| crystal | space group | case | method | remark | result |
|---|---|---|---|---|---|
| Ba$_{7}$Zr(BO$_{3}$)$_{6}$ | R$\bar{3}$ | N$_{O}$ center | ML-DD-RSH-CAM | further charges may be stable | charge-state transition level (0/-1) referenced to the VBM 3.6 eV |
| LaY$_{2}$Sc$_{2}$ | P4/mbm | - | ML-DFT-PBEsol | - | estimated band gap E$_{g}$ 0.0 eV |
| AcCu$_{4}$PF$_{12}$ | I222 | - | ML-r²SCAN+U | - | estimated band gap E$_{g}$ 1.3 eV |
| a-Ta$_{26.7}$La$_{2.6}$O$_{70.7}$ | - | - | an ML model of a learned potential | - | density 6.1 g/cc |
| lanthanum fluoride | Im$\bar{3}$ | - | ML-DFT-r2SCAN | - | hole effective mass m$_{p}$* 4 m_e |
| CsTi$_{2}$(PO$_{4}$)$_{3}$ | R$\bar{3}$c | - | ML-DFT-r2SCAN | - | estimated band gap E$_{g}$ 3.1 eV |
| NaScTeSe | Pbam | - | ML-DFT-r2SCAN | - | estimated band gap E$_{g}$ 1.1 eV |
| ZrZn$_{3}$ | P6$_{3}$/mmc | - | ML-DFT-r2SCAN | - | resistivity ρ at 300 K 32 μΩ·cm |